orthorhombic Zr7Ti2AlCo2 [Pmmm] by ML-r²SCAN -> reflectance at 633 nm 58.8 %
tetragonal SrCu4Hf4 [I4/m] by ML-r²SCAN -> reflectance at 633 nm 53.2 %